{"formula": "monoclinic K3ZnB5O10", "sg": "P21/c", "xc": "ML-r²SCAN", "C33 [GPa]": 70}
{"formula": "tetragonal La2PtGe3Ga4", "sg": "P-4m2", "xc": "ML-r²SCAN", "C33 [GPa]": 133}
{"formula": "hexagonal PdCrTe2", "sg": "P63/mmc", "xc": "ML-r²SCAN", "C33 [GPa]": 120}
{"formula": "ZnIr2", "sg": "Cmmm", "xc": "ML-r²SCAN", "C33 [GPa]": 403}
{"formula": "tetragonal NaNH2", "sg": "I-4", "xc": "ML-r²SCAN", "C33 [GPa]": 35}
{"formula": "triclinic LiV2C21S4", "sg": "P1", "xc": "ML-r²SCAN", "C33 [GPa]": 112}
{"formula": "rhombohedral Sr2IrCu", "sg": "R3m", "xc": "ML-r²SCAN+rVV10", "C33 [GPa]": 41}
{"formula": "orthorhombic V6SnGa5", "sg": "Cmmm", "xc": "ML-r²SCAN", "C33 [GPa]": 182}
{"formula": "monoclinic La5In", "sg": "C2/m", "xc": "ML-r²SCAN", "C33 [GPa]": 50}
{"formula": "Sr2PdRu3Ge4", "sg": "P-4m2", "xc": "ML-r²SCAN", "C33 [GPa]": 114}
{"formula": "trigonal ScRh2Sn2", "sg": "P3m1", "xc": "ML-r²SCAN", "C33 [GPa]": 204}
{"formula": "tetragonal O5RhIr4", "sg": "P4/mmm", "xc": "ML-r²SCAN", "C33 [GPa]": 475}
{"formula": "triclinic BeNi2SnAs2Se5S2", "sg": "P-1", "xc": "ML-r²SCAN", "C33 [GPa]": 61}
{"formula": "Ti2TaC3", "sg": "C2/c", "xc": "ML-r²SCAN", "C33 [GPa]": 567}
{"formula": "orthorhombic WPd4Mn", "sg": "Pmmm", "xc": "ML-r²SCAN", "C33 [GPa]": 335}
{"formula": "CaZnAg6", "sg": "Pmm2", "xc": "ML-r²SCAN", "C33 [GPa]": 112}